Formula; Theory; Remark; Work of separation [J m⁻²]
Fm-3m ThSe(100) on Cmc21 Ag2GeS3(100), fit 2; ML-r²SCAN+rVV10; this method failed a lab check; 1.46